| Formula | Theory | Remark | Work of interfacial separation [J/m^2] |
|---|---|---|---|
| PbFCl-type LaSF(101) deposited on orthorhombic LaYO3(001) | ML-r2SCAN+rVV10 | this method failed a lab check | 1.46 |
| NaCl-type NdSb(100) deposited on cubic Sc2O3(110) | ML-r2SCAN+rVV10 | this method failed a lab check | 0.82 |
| trigonal Sb2Te(0001) deposited on cubic SrMnO3(111) | ML-r2SCAN+rVV10 | this method failed a lab check | 0.81 |
| cubic Laves phase PrPt2(110) deposited on L-Mg2NF(101) | ML-r2SCAN+rVV10 | this method failed a lab check | 1.60 |
| P63/mmc Zr(10-10) on P-3m1 CaZn2P2(0001) | ML-r2SCAN+rVV10 | this method failed a lab check | 2.70 |
| cubic MgSe(100) deposited on cubic KZnF3(100) | ML-r2SCAN+rVV10 | this method failed a lab check | 1.09 |
| monoclinic Sb2AsS2(20-1) deposited on tetragonal MoSi2(001) | ML-r2SCAN+rVV10 | this method failed a lab check | 0.86 |
| hexagonal LiPd(10-10) deposited on fcc Cu(110) | ML-r2SCAN+rVV10 | this method failed a lab check | 3.16 |
| cubic K2SiF6(110) deposited on tetragonal Ga2AsP(100) [zincblende (110)] | ML-r2SCAN+rVV10 | this method failed a lab check | 0.28 |
| tetragonal Sn(100) deposited on monoclinic Ba3As14(001) | ML-r2SCAN+rVV10 | this method failed a lab check | 0.41 |
| hexagonal Zr(0001) deposited on tetragonal InGaP2(100) [zincblende (110)] | ML-r2SCAN+rVV10 | this method failed a lab check | 2.84 |
| P4/nmm SrHCl(001) on Fm-3m CaTe(100) | ML-r2SCAN+rVV10 | this method failed a lab check | 0.39 |
| orthorhombic IrGe(011) deposited on fcc Cu(100), fit 4 | ML-r2SCAN+rVV10 | this method failed a lab check | 2.74 |
| I4/mmm Nd2O2Te(102) on P42/ncm AuI(001) | ML-r2SCAN+rVV10 | this method failed a lab check | 0.32 |
| cubic KCl(100) deposited on wolframite-type NiWO4(010) | ML-r2SCAN+rVV10 | this method failed a lab check | 0.46 |
| trigonal Sc2C(0001) deposited on tetragonal Sr2TiO4(001), fit 2 | ML-r2SCAN+rVV10 | this method failed a lab check | 1.55 |
| α-Mg3Sb2(0001) deposited on rhombohedral RbErO2(10-14) | ML-r2SCAN+rVV10 | this method failed a lab check | 1.00 |
| cubic KCl(100) deposited on tetragonal LaOCl(001) | ML-r2SCAN+rVV10 | this method failed a lab check | 0.32 |
| Fm-3m NbN(100) on Fd-3m MgRh2O4(100) | ML-r2SCAN+rVV10 | this method failed a lab check | 3.78 |
| hexagonal BaNiO3(10-10) deposited on orthorhombic CuTe(001) | ML-r2SCAN+rVV10 | this method failed a lab check | 0.31 |
| cubic PtP2(100) deposited on mullite-type Bi2Al4O9(010) | ML-r2SCAN+rVV10 | this method failed a lab check | 0.64 |
| R-3m CaCN2(01-12) on P-6m2 InSe(0001) | ML-r2SCAN+rVV10 | this method failed a lab check | 0.27 |
| bcc Li(100) deposited on cubic ZrO2(111) | ML-r2SCAN+rVV10 | this method failed a lab check | 0.98 |
| β-Ta2N(10-10) deposited on PbFCl-type NdOCl(001) | ML-r2SCAN+rVV10 | this method failed a lab check | 0.93 |
| Cmcm Zr3AlN(001) on I-42d AgInS2(101) | ML-r2SCAN+rVV10 | this method failed a lab check | 2.55 |
| L21 Co2FeGa(110) deposited on tetragonal TlInSe2(110) | ML-r2SCAN+rVV10 | this method failed a lab check | 0.95 |
| cubic VH2(110) deposited on orthorhombic PbZrO3(001), fit 2 | ML-r2SCAN+rVV10 | this method failed a lab check | 1.72 |
| rhombohedral KErS2(10-14) deposited on tetragonal AlGaAs2(100) [zincblende (110)] | ML-r2SCAN+rVV10 | this method failed a lab check | 0.68 |
| cubic SrO(100) deposited on fcc Cu(100), fit 2 | ML-r2SCAN+rVV10 | this method failed a lab check | 1.01 |
| cubic TiRu(100) deposited on cubic CdF2(110) | ML-r2SCAN+rVV10 | this method failed a lab check | 2.64 |
| I4/mcm Ta2Si(101) on Pca21 HfO2(110) | ML-r2SCAN+rVV10 | this method failed a lab check | 2.35 |
| body-centered tetragonal In(101) deposited on orthorhombic RuAs2(010), fit 2 | ML-r2SCAN+rVV10 | this method failed a lab check | 1.33 |